Predictions of a model fitted to DFT (not simulated directly)

SrZn₂₀Cr₂Si₂Mo₆ in I4/mmm / ML-DFT-r2SCAN / ω_max: 353 cm⁻¹
IrRuF₆ in R3̄ / ML-DFT-r2SCAN / ω_max: 617 cm⁻¹